PbTiO3/AgNbO3 heterostructure, pseudomorphic on BaSn0.5Ge0.5O3(001) by an ML model of a dielectric-dependent hybrid+SOC (remark: this method failed a lab check) → E_c(AgNbO3) - E_c(PbTiO3) -0.45 eV